Rough figures, taken from calculations and perturbed at random

At the approximate HSE06 level, the N_i defect immediately neighbouring S occupying one N site in wurtzite AlN in P63mc (remark: S_N–N_i(+4) has rearranged away from the named sites; S_N–N_i(+4) may not be converged; the host may rearrange around S_N–N_i(+2)) shows a thermodynamic +4/+2 level above the valence band of 0.65 eV.
At the approximate HSE06 level, the Ti_Hf-N_i pair in monoclinic HfO2 (remark: Ti_Hf–N_i can rearrange into a lower defect) shows a (+1/-1) level measured from the valence band maximum of 2.96 eV.
At the approximate HSE06 level, a complex of interstitial Na and substitutional C on the Si site at nearest-neighbour separation in α-quartz SiO2 (remark: the host may rearrange around C_Si–Na_i(-1); C_Si–Na_i can rearrange into a lower defect) shows a thermodynamic charge transition level (0/-1) from the valence band of 6.07 eV.
At the approximate HSE06 level, a Ge atom occupying a Si site next to substitutional O on the C sublattice in 4H-SiC shows a thermodynamic charge transition level (+2/+1) from the valence band of 2.21 eV.
According to approximate HSE06, C in place of one O atom in rutile SnO2 has a transition level above valence band (+2/-1) of 2.37 eV.
At the approximate HSE06 level, arsenic on the nitrogen site paired with lithium in place of one gallium atom in wurtzite GaN (remark: As_N–Li_Ga can rearrange into a lower defect) shows a transition level for -1/-2 relative to the VBM of 1.79 eV.
According to approximate HSE06, Na on Ca's site next to Y on Ca's site in fluorite CaF2 has a thermodynamic +1/0 level above the valence band of 0.94 eV.
According to approximate HSE06, substitutional lithium on the gallium sublattice paired with nitrogen in place of one oxygen atom in beta-Ga2O3 in C2/m has a thermodynamic charge transition level (+2/+1) from the valence band of 1.77 eV.
According to approximate HSE06, Ti at a site normally held by Hf and a single N atom replacing O side by side in hafnon (HfSiO4) has a (+2/+1) level measured from the valence band maximum of 1.24 eV.
At the approximate HSE06 level, Cl at a site normally held by O directly beside the Zn_Cu substitutional defect in cuprite Cu2O (remark: the host may rearrange around Cl_O–Zn_Cu(-1); the host may rearrange around Cl_O–Zn_Cu(-2)) shows a location of ε(-1/-2) above the valence band edge of 2.55 eV.
At the approximate HSE06 level, the V_B-H_i pair in bulk hexagonal BN shows a position of the -1/-2 level above the VBM of 3.55 eV.
According to approximate HSE06, Y on Zr's site next to interstitial H in monoclinic ZrO2 in P21/c has a thermodynamic 0/-2 level above the valence band of 4.16 eV.
According to approximate HSE06, fluorine substituting for oxygen paired with a hydrogen interstitial in quartz-type GeO2 (remark: F_O–H_i(-2) has rearranged away from the named sites; the host may rearrange around F_O–H_i(-2); at or just beyond a band edge in HSE06) has a ε(0/-2) − E_V of 5.67 eV.
According to approximate HSE06, substitutional Sn on the C site in the first coordination shell of S occupying one C site in C in Fd-3m (remark: S_C–Sn_C(-1) has rearranged away from the named sites; the host may rearrange around S_C–Sn_C(-1); S_C–Sn_C(-1) may not be converged; S_C–Sn_C(-2) has rearranged away from the named sites; the host may rearrange around S_C–Sn_C(-2); S_C–Sn_C(-2) may not be converged) has a -1/-2 level relative to the VBM of 5.14 eV.